Crystal, Space group, System, Method, Remark, Result
Zn2Si2MoW, R3m, -, ML-r2SCAN meta-GGA, -, K0 173 GPa
PaBa3NaO6, "R-3c, rhombohedral", T/K = 300, ML-r2SCAN meta-GGA, -, κ_lat without phonon-isotope scattering 3.03 W m-1 K-1
amorphous Te76Th24 oxide, -, -, an ML model of a learned potential, -, specific mass 4.92 g/cc
YMg2O3, "P-3m1, trigonal", -, "ML-r2SCAN+rVV10, quasi-harmonic to first order", -, direction-averaged linear expansion coefficient αL(300 K) computed with the r2SCAN functional 12.0 ppm/°C
K (110)–MoO2 (−101) interface, -, -, ML-r2SCAN+rVV10, this method failed a lab check, interfacial work of separation 1.21 J/m2
CaV2Ga4, I4/mmm, (321) surface, ML-r2SCAN meta-GGA, -, electron work function 3.70 eV
Ra2SiS4, "Pnma, orthorhombic", -, ML-DD-r2SCANH with spin-orbit coupling, -, estimated band gap 4.78 eV
CsPbF3 (110) [Pm-3m]/SrTiO3 (100) [Pm-3m] interface, -, -, ML-r2SCAN+rVV10 with HSE06 band edges, -, valence band lineup (film measured from the substrate) 1.60 eV
InKFr2F6, "Fm-3m, cubic", -, ML-r2SCAN meta-GGA, -, hole effective mass mh* 8.9 m₀
CrMo2Ti, "F-43m, cubic", (110) surface plane, ML-r2SCAN meta-GGA, -, electron work function 4.51 eV
FrNa2Mn2Mo2O12, P-1, -, ML-r2SCAN+U, -, elastic shear modulus 21.7 GPa
AlTl2H9, "C222_1, orthorhombic", -, ML-r2SCAN meta-GGA, -, formation energy per atom 0.12 eV per atom
WBiSr2O6, "C2/m, monoclinic", -, ML-r2SCAN+U, -, electron effective mass m* 0.99 m₀
GaLiS2, "P2/m, monoclinic", -, ML-G0W0 with spin-orbit coupling, -, estimated band gap 3.83 eV
PtTbSi3, "Cmmm, orthorhombic", (110) surface plane, ML-r2SCAN meta-GGA, -, specific surface energy 1.42 J/m2
CaTlSbTe3, P21/m, interstitial Te, ML-r2SCAN+rVV10 with HSE06 band edges, further charges may be stable, (+/0) CTL above the VBM 0.26 eV
C16H12FNO3, "P-1, triclinic", -, ML-r2SCAN+rVV10, -, electron effective mass m* 7.8 m₀
Lu6K2CsO10Br, "Cm, monoclinic", (110) surface plane, ML-r2SCAN meta-GGA, -, valence band maximum below the vacuum level 4.31 eV
Hf4BN2, "Cmcm, orthorhombic", (401) surface plane, ML-r2SCAN meta-GGA, -, specific surface energy 2.22 J/m2
amorphous Ta49Ti32Al19 oxide, -, -, ML-r2SCAN with HSE06's shift, a learned potential made the glass; this method failed a lab check, estimated Eg (Tauc) 4.35 eV
"Si (100)/VNi3 interface, with interfacial Ga", -, -, ML-r2SCAN with HSE06 band edges, this method failed a lab check, n-type SBH 0.59 eV
Ge12Te50Se38 glass, -, -, ML-r2SCAN meta-GGA, a learned potential made the glass, low-frequency dielectric constant 20.2
MoHgO3, "P-4n2, tetragonal", -, ML-r2SCAN meta-GGA, -, "average lattice thermal conductivity κL at 300 K without isotope scattering (Boltzmann transport equation, r2SCAN) 1.74 W m-1 K-1"
In2Au2SeS3, "C2, monoclinic", -, ML-r2SCAN+rVV10, -, electron effective mass m* 0.32 m₀
Al2SrGe2O8, "P6_3/m, hexagonal", antisite Al on the Ge sublattice (Al(Ge)), ML-HSE06 hybrid DFT, further charges may be stable, (0/-) CTL above the VBM 1.22 eV
P42/mnm ZnF2(110) on F-43m BeS(110), -, -, ML-r2SCAN+rVV10 with HSE06 band edges, -, valence band lineup (film measured from the substrate) -3.27 eV
K (110)–BaF2 (111) interface, -, -, ML-r2SCAN+rVV10 with HSE06 band edges, -, n-type SBH 1.37 eV
50.4Al2O3·49.6SrO glass, -, -, ML-r2SCAN+rVV10, a learned potential made the glass, E_form -3.26 eV per atom
Cd4TeSe3, "P-43m, cubic", vacant Te site (Va(Te)), ML-DD-RSH-CAM, further charges may be stable, (0/-) CTL above the VBM 2.04 eV
Al2HfSr2, "Cmmm, orthorhombic", (130) surface plane, ML-RPBE, -, RPBE-calculated nitrogen adsorption energy ΔE_N* -1.78 eV
ZnPd9Mn2, "C2/m, monoclinic", -, ML-DFT (PBEsol), -, K0 179 GPa
SiP2, Pbam, "S on P's site, in the growth that favours it most", ML-r2SCAN+rVV10 with HSE06 band edges, further charges may be stable, formation energy (EF = Eg/2) 0.78 eV